Approximate values from a learned model for materials that may not exist (not first-principles results).

According to ML-r2SCAN, Y6Ba23Sb [Fm-3m] has an interband contribution to ε2 at 0.5 eV of 57.
At the ML-r2SCAN+rVV10 level, Pb2HoAl3O8 [Pn-3m, no. 224] shows a valence band DOS mass of 6 mₑ.
At the ML-HSE06 level, GaO [P-6m2, no. 187] shows a birefringence Δn of 0.11.
At the ML-r2SCAN level, CaLaAu2Co2 [P-3m1, no. 164] shows a plasma frequency along the direction where it is highest of 3.0 eV.
At the ML-r2SCAN+rVV10 level, CsAu2CuSe2 [C2/m] shows an estimated direct gap Eg^dir of 1.7 eV.
At the ML-r2SCAN+U and HSE06 level, RaCo2Cl3F3 [P-31m, no. 162] shows a maximum polar-mode LO frequency ωLO of 435 cm-1.
According to ML-r2SCAN, Y12Co6Pt [Im-3, no. 204] has a degree of spin polarisation at the Fermi energy of -1 %.
At the ML-r2SCAN level, Tl3NpF7 [Cm, no. 8] (at 300 K) shows a lattice thermal conductivity of a polycrystal with 100 nm grains of 0.5 W/mK.
According to ML-r2SCAN with HSE06 band edges, aluminum incorporated on the silicon sublattice in Ti2Pt2SnSi [Pm, no. 6] (in the growth that favours it most) (remark: further charges may be stable) has a formation energy at the VBM for charge state -1 of 0.4 eV.
At the ML-r2SCAN level, Zr2Ru2Ga [Immm, no. 71] shows a ρ·λ of 13 ×10⁻¹⁶ Ω m².
According to ML-r2SCAN, Cl2NiAuB [P4/mmm] has a theoretical minimum κL of 0.57 W/mK.
According to ML-r2SCAN, CaV4Ru5 [C2/m, no. 12] has a logarithmic volume derivative of the magnetic moment of 6.2.
According to ML-r2SCAN+U, Sr2NiTeO6 [I-4] has a logarithmic volume derivative of the magnetic moment of 0.0.
According to ML-r2SCAN, Ba2Rh3Ga5 [Ibam, no. 72] has a N(EF) including spin-orbit coupling of 0.53 per eV per atom.
According to ML-r2SCAN+rVV10 shifted to the HSE06 gap, CsZnCl3 [Fmm2, no. 42] has a birefringence in the long-wavelength limit of 0.03.
At the ML-r2SCAN shifted to the HSE06 gap level, Pb2ZnSi2O7 [P-42_1m, no. 113] shows an ideal PCE at 0.5 μm absorber thickness (direct transitions only) of 0 %.
According to ML-HSE06 with spin–orbit coupling, an InAs0.1875P0.75Sb0.0625/In0.0625Al0.75Ga0.1875As0.5P0.5 heterostructure, strained to GaAs0.125Sb0.875 (001) has an estimated band gap Eg of InAs0.1875P0.75Sb0.0625 of 0.8 eV.
At the ML-r2SCAN level, CuPIn [I4/mmm, no. 139] shows a single-crystal elastic constant C11 of 139 GPa.
At the ML-r2SCAN level, ZnAuGa3 [I4mm, no. 107] shows a vt of 1.6 km s⁻¹.
At the ML-r2SCAN level, MnPd7 [Fm-3m, no. 225] shows an elastic modulus of 158 GPa.
According to ML-r2SCAN+rVV10, CeGe2Te2Se5 [I-42m] has a lightness in the CIE L*a*b* color space of 62.
At the ML-r2SCAN+rVV10 level, Rh(001) on top of Nb-ended NbB2(0001) (remark: this method failed a lab check) shows a contact angle of 7 °.
At the ML-r2SCAN level, Y6SeS5 [C2/m, no. 12] shows a wavelength at the reflectance minimum of 394 nm.
According to ML-PBEsol, Co3Ir [P6_3/mmc, no. 194] has a magnitude of the spin polarisation of the Fermi-level density of states of 9 %.